{"compound": "lithium/gallium nitride (10-10)", "method": "ML-r2SCAN meta-GGA", "specific interfacial energy [J/m2]": -0.12}
{"compound": "Cu2As/cadmium selenide (0001)", "method": "ML-r2SCAN meta-GGA", "specific interfacial energy [J/m2]": 0.34}
{"compound": "ruthenium aluminide/cadmium selenide (10-10)", "method": "ML-r2SCAN meta-GGA", "specific interfacial energy [J/m2]": 0.93}
{"compound": "Ti3Sb/Ga2AsP(110)", "method": "ML-r2SCAN meta-GGA", "specific interfacial energy [J/m2]": -0.10}